Predictions of a model fitted to DFT for materials that may not exist

| Formula | Symmetry | System | Theory | Remark | Result |
|---|---|---|---|---|---|
| monoclinic Bi₄SeS₅(201) slab | #12 | from the bulk band edges | ML-r2SCAN+rVV10 | - | valence band maximum below the vacuum level 5.78 eV |
| Tl12Ti5O16 | I-43m | - | ML-r2SCAN | - | predicted band-gap energy 2.25 eV |
| orthorhombic Ag₂SiO₃ (010)/cubic ZrO₂ (110) heterointerface | - | - | ML-r2SCAN+rVV10 with HSE06 band edges | - | valence band step from ZrO₂ to Ag₂SiO₃ 0.82 eV |
| Ga5SiP3Se4S | Pmm2 | - | ML-r2SCAN | - | static ε_r 10.5 |
| tetragonal Ca₃Gd₃Co₂Ni₂Ge₈ | #121 | - | ML-r2SCAN | - | unscreened plasma frequency 2.33 eV |
| orthorhombic Mn₃Al₉Ge₆Pd₂ | #74 | - | ML-r2SCAN | - | unscreened plasma frequency 2.26 eV |
| trigonal PtSe₂ (0001)/hexagonal ZnS (0001)A stack | - | - | ML-r2SCAN+rVV10 with HSE06 band edges | this method failed a lab check | electron barrier height 1.48 eV |
| orthorhombic SrYGaFe₂Ir₃ | #31 | - | ML-r2SCAN | - | shear modulus 48.6 GPa |
| hexagonal K₃As (0001)/hexagonal MoTe₂ (0001) heterointerface | - | - | ML-r2SCAN+rVV10 with HSE06 band edges | - | valence band step from MoTe₂ to K₃As 0.72 eV |
| tetragonal MnHfTiO₆(100) slab | #102 | - | ML-r2SCAN+U | - | valence band maximum below the vacuum level 7.60 eV |
| amorphous Sb62As10Se28 | - | - | ML-r2SCAN with HSE06's shift | a learned potential made the glass; this method failed a lab check | predicted Tauc gap 0.35 eV |
| BaWO₄ (101) (scheelite type) with an Al (001) overlayer | - | - | ML-r2SCAN+rVV10 with HSE06 band edges | - | electron barrier height 1.89 eV |
| MgS/MgS₀.₁₈₇₅Se₀.₇₅Te₀.₀₆₂₅, strained to Ge₀.₉₀₆₂₅Sn₀.₀₉₃₇₅ (110) | - | - | ML-HSE06 + SOC | this method failed a lab check | conduction band step from MgS to MgS₀.₁₈₇₅Se₀.₇₅Te₀.₀₆₂₅ -0.06 eV |
| amorphous Ga57Zn18Zr17Sn8 oxide | - | - | ML-r2SCAN+rVV10 | a learned potential made the glass | E_form -2.23 eV/atom |
| tetragonal Ni₂GaPN₄ | #82 | - | ML-HSE06 | - | E_f -0.28 eV/atom |
| monoclinic Na₂Li₂InGa₃Te₈ | #14 | - | ML-r2SCAN | - | directionally averaged lattice thermal conductivity κ_l at 300 K for a monoisotopic composition (Peierls–Boltzmann equation, r2SCAN) 0.52 W/m-K |
| monoclinic Gd₂Ag₂Se₃O | #8 | - | ML-r2SCAN | - | high-frequency relative permittivity 7.68 |
| rhombohedral FrK₂Ag₃Bi₂(011̄8) slab | #166 | from the bulk band edges | ML-r2SCAN+rVV10 | - | valence band maximum below the vacuum level 3.34 eV |
| cubic MnMg(110) slab | #221 | - | ML-r2SCAN | - | r2SCAN-calculated adsorption energy E_ads for CH₃ 0.39 eV |
| Sn | I41/amd | dilute Au solute | ML-r2SCAN | - | enthalpy of dissolution of the solute from its elemental form 0.14 eV |
| TaFeMn6 | P-3m1 | (10-11) surface | ML-r2SCAN | - | E_vac − E_F 3.91 eV |
| glassy GeO₂–ZnO–SiO₂–PbO (33 mol% GeO₂, 31 mol% ZnO, 26 mol% SiO₂, 10 mol% PbO) | - | - | ML-r2SCAN | a learned potential made the glass | static dielectric constant ε_0 8.8 |
| Ni5Pt3 | Cmmm | (001) surface | ML-r2SCAN | - | E_vac − E_F 4.79 eV |
| MgS/Hg₀.₁₈₇₅Cd₀.₈₁₂₅Se, strained to GaSb (110) | - | - | ML-HSE06 + SOC | this method failed a lab check | valence band step from Hg₀.₁₈₇₅Cd₀.₈₁₂₅Se to MgS -1.25 eV |